Approximate values: calculated results with some random noise added.

Applied to a-Ti₀.₅₀Si₀.₅₀/Si contact sample #18 with Si-site C in the film (site #12, neighbors 8 × Ti, 1 × Si), approximate r²SCAN (Ansatz, unrelaxed) gives the ΔSBH for electrons as -0.1 eV.
Applied to phosphorus replacing silicon at site 1 (surrounded by 2 Ge and 2 Si) in atomic layer 1 of sample 2 of an amorphous Ti₀.₃₃(Si,Ge)0.67 contact on Si₀.₅Ge₀.₅, approximate r²SCAN (VASP, unrelaxed) gives the ΔSBH for electrons as about -0.3 eV.
For S for Ge in plane 1 (site 3, with 1 Ge and 3 Si as neighbours) at a contact of amorphous Ti0.50(Si,Ge)0.50 on Si0.5Ge0.5, sample 15, the approximate r²SCAN (VASP, relaxed) ΔSBH for electrons is -0.34 eV.
Note on Ga_Si in the film at the a-Ti₀.₃₃Si₀.₆₇/Si interface (sample 4, site 1, neighbors: 4 Si): ΔSBH for electrons with approximate r²SCAN (Ansatz, on VASP's structure) is about 0.31 eV.
When As_Ge in the film at the a-Ti₀.₅₀(Si,Ge)0.50/Si₀.₅Ge₀.₅ interface (wide sample 6, site 24, coordinated by 7 Ti) is treated with approximate r²SCAN (VASP, relaxed, force limit: 0.01), the ΔSBH for electrons is about 0.01 eV.
